Ca$_2$Ge$_3$Th$_2$ (space group I2$_1$3) was studied in ML-r²SCAN, where its interband contribution to ε$_2$ at 1.25 eV equals 18.5.
cubic LaPt$_2$(100) grown on tetragonal SnO(001) was studied in ML-r2SCAN+rVV10, where its minimum distance across the interface d$_{min}$ equals 2.63 Å.
Within ML-r2SCAN + spin-orbit coupling, Ag$_2$I$_7$La$_2$Pd$_2$ (space group Ama2) is found to have a conduction-band spin splitting of 0.2 meV.
Within ML-r²SCAN, LaAgUO5 (space group P21/c) is found to have a mean atomic volume of 15.3 Å³/atom.
GdO$_8$RbS$_2$ (space group P2/c) (300 K) was studied in ML-r²SCAN, where its wavenumber below which vibrational modes carry 90% of the heat current equals 189 cm⁻¹.
Within ML-r²SCAN, Ir$_{12}$TaZr$_3$ (space group P4/mmm) is found to have a volume-normalized absorption cross section of a small nanosphere in water (400–700 nm) of 7.78 μm²/μm³.
K2ZrGe2O7 (space group C2/c) was studied in ML-r²SCAN, where its stiffness coefficient c$_{44}$ equals 40.3 GPa.
Y2MoO6 (space group P321) was studied in ML-r²SCAN, where its maximum thickness-shear electromechanical coupling coefficient k² equals 2.8 %.
Within ML-r²SCAN, a neutral Nb monovacancy (V$_{Nb}$) in GaMgNb$_2$ (space group Fm$\bar{3}$m) (Nb-rich) is found to have a variation of the total magnetic moment of 0.00 Bohr magnetons.
Within ML-r²SCAN, AgAlBaSr (space group Amm2) is found to have a Poisson's ratio (μ) of 0.332.
CuCl$_2$ (copper(II) chloride) (space group I4$_1$/a) was studied in ML-r2SCAN+U, where its vibrational Helmholtz free energy at 100 K equals 26.5 meV per atom.
Within ML-r²SCAN, AgCu$_8$Ga$_2$ (space group C2/m) is found to have a resistivity–mean free path product along the worst axis of 11.0 ×10⁻¹⁶ Ω m².